Values estimated by a neural network for real and hypothetical materials (not calculations)

Zr6Zn3C2I3 (P4)
functional: ML-r2SCAN+rVV10
shear modulus: 36.0 GPa